Machine-learning estimates for known or invented materials.

ML-r²SCAN with HSE06 band edges run on TiCo2 on AlGaAs2(110) (remark: this method failed a lab check) finished: Schottky barrier Φn = 0.7 eV
ML-r2SCAN run on orthorhombic Ag₂ScYO₄ (No. 35) (remark: without LO-TO splitting) finished: ω_max(Γ) = 624 cm-1
ML-r2SCAN run on cubic Co₄ZnCuSe₈ (No. 216) finished: compression modulus = 96 GPa
ML-r²SCAN+rVV10 with HSE06 band edges run on monoclinic NiB₄₈As₈ (No. 8), interstitial As (Asᵢ), growth conditions most conducive to defect formation (remark: further charges may be stable) finished: energy of defect formation with the Fermi level at the gap centre = 6.1 eV
ML-r2SCAN run on monoclinic Y₂₃Zn₂₈Cu₁₄Si₂Ir (No. 12) finished: compression modulus = 80 GPa
ML-HSE06 on a learned potential's paths run on monoclinic BiCe₂Tl₃S₆ (No. 12), Bi vacancy migration, ion charge: 2, path: the easiest finished: migration barrier Em = 1.8 eV
ML-r²SCAN+rVV10 run on Fe11Si (Cmmm), (010) surface finished: electron work function = 4.8 eV
ML-r²SCAN+rVV10 run on KLaSiS4 (P21/m) (remark: without LO-TO splitting) finished: ω_max(Γ) = 559 cm-1
ML-r²SCAN with HSE06 band edges run on orthorhombic ZnGeN₂ (zinc germanium nitride) (No. 33), Ge on the N site (Ge_N) (remark: further charges may be stable) finished: (+/0) charge transition level above the VBM = 1.3 eV
ML-r²SCAN+D4 run on thiospinel Fe₂NiS₄, (211) slab finished: electron work function = 5.6 eV
ML-r²SCAN, quasi-harmonic to first order run on monoclinic HfY₂K₂Se₆ (No. 12) finished: average linear CTE at 300 K (r2SCAN) = 16 10⁻⁶/K
ML-r²SCAN+rVV10 run on I4/mmm In(101) on P-3m1 MgO2H2(0001) (remark: this method failed a lab check) finished: work of separation = 0.3 J/m2
ML-r²SCAN+rVV10 with HSE06 band edges run on monolayer SnO on Ti3C2Cl2 (remark: this method failed a lab check) finished: Schottky barrier Φn = 2.5 eV
ML-r²SCAN+rVV10 with HSE06 band edges run on La(111) on Al2O3(100) (β-gallia structure) finished: Schottky barrier Φn = 1.5 eV
ML-r2SCAN run on monoclinic NaK₅F₆ (No. 12), (001) slab finished: ionisation energy = 6.2 eV
ML-HSE06+D3 run on rhombohedral Cu₃K₃P₂ (No. 166) finished: predicted bandgap = 2.0 eV
ML-r²SCAN+rVV10 run on amorphous As17Te65Se18 (remark: a learned potential made the glass) finished: density ρ = 5.4 g/cc
ML-r2SCAN run on CrMo3 (P2/m) finished: intrinsic resistivity at 300 K = 10 μΩ·cm
ML-r²SCAN and HSE06 run on trigonal Ta₂Ba₄O₉ (No. 150) finished: low-frequency dielectric constant = 16
ML-r2SCAN run on hexagonal Ga₅NiLa₃ (No. 189) finished: intrinsic resistivity at 300 K = 88 μΩ·cm
ML-r2SCAN run on monoclinic YSiBrF₄ (No. 11) finished: enthalpy of formation = -3.2 eV/atom
ML-r²SCAN+rVV10 run on Na2GeO2 (P-1), (100) surface finished: surface energy = 0.4 J/m2
ML-r²SCAN+U run on tetragonal SnCrGeO₆ (No. 102) finished: hole effective mass mh* = 2.7 m_e
ML-r²SCAN with HSE06's shift run on a-(Al₂O₃)₀.₂₃₅(CaO)₀.₃₉₅(ZrO₂)₀.₃₇ (remark: a learned potential made the glass; this method failed a lab check) finished: predicted Tauc gap = 5.5 eV